ML estimates for known or invented materials (not calculations)

ML-r²SCAN predicts that Y2GaCo4 (Cmmm) has a density ρ of 6.8 g/cc.

ML-r²SCAN gives orthorhombic rubidium rhenium oxide (RbReO4) (Pnma, orthorhombic) a density ρ of 4.8 g/cc.

ML-r²SCAN gives monoclinic intermetallic Ti3Nb2Mo (P21/m, monoclinic) a density ρ of 6.9 g/cc.

ML-r²SCAN predicts that monoclinic thorium indium germanide (Th2InGe2) (C2, monoclinic) has a density ρ of 9 g/cc.

ML-r²SCAN predicts that orthorhombic intermetallic La5Pt6 (Cmmm, orthorhombic) has a density ρ of 11 g/cc.

ML-r²SCAN gives LiSr6Ga6TaO18 (R-3) a density ρ of 5.2 g/cc.

ML-r²SCAN predicts that tetragonal intermetallic IrPd3Zn4 (P4/mmm, tetragonal) has a density ρ of 12 g/cc.

ML-r²SCAN gives hexagonal cesium phosphide (Cs5P3) (P63/mcm, hexagonal) a density ρ of 3.8 g/cc.